README: all listed values are machine-learned estimates of what the stated method would give and should not be cited as calculations or measurements. Some random noise has been added.

Within ML-HSE06, the binding energy (positive if they attract) (between neutral defects) for Bi on Sb's site next to Br on Sb's site in zinc-blende GaSb (F-43m) comes to 0.1 eV.
The value we adopt for the ML-HSE06 pairing energy (positive means attraction) for neutral defects of a nickel–phosphorus defect pair (Ni_i–P_Si) in Si is 0.6 eV.
For the C interstitial at the Ge (100) face beneath a layer of YPt$_{2}$ (relaxed from COD 2310882) (remark: an idealized interface), we find the ML-r2SCAN interfacial segregation energy (energy at the preferred interface site, taking the semiconductor interior as zero) to be about -2.5 eV.
The ML-HSE06 functional places the binding energy Eb (> 0 is attractive) for neutral pair from neutral constituents for the palladium-sulfur pair (Pd_Sn–S_O) in cassiterite (SnO2) at 1.4 eV.
Within ML-HSE06, the binding energy (positive if they attract) (between neutral defects) for a nearest-neighbor In_Ge–Pd_Ge pair in diamond-cubic Ge comes to 0.60 eV.
The short answer is that the ML-r2SCAN+rVV10 relaxed work of separation (impurity left on the energetically preferred surface) for the W (110)/Ta$_{2}$C (01$\bar{1}$1) interface after the addition of an amount of B equivalent to 0.42 ML (remark: this method has passed no lab check, and failed one on pairs that react) is 5.3 J/m^2.
Within ML-HSE06, the association energy (neutral defects, positive means attraction) for a Na-for-Ge substitution neighboring a Cu interstitial (Na_Ge–Cuᵢ) in zinc-blende SiGe (No. 216, atomically ordered alloy) comes to 2.6 eV.
The short answer is that the ML-r2SCAN+rVV10 work of separation (relaxed separated slabs minus the joined interface, per unit area, with the impurity on its preferred side) for Rh (001) deposited over a sheet density of 4.4e14 F atoms per cm² on ScPO$_{4}$ (100) (remark: this method failed a lab check: a work of adhesion's change between two substrates) is 1.40 J/m^2.
The predicted relaxed work of separation (impurity left on the energetically preferred surface) for the W (110)-on-Si-terminated CoSi (111) interface carrying B at an areal density of 8.0 nm^-2 (remark: not checked against measurements), using ML-r2SCAN, is 3.92 J/m^2.
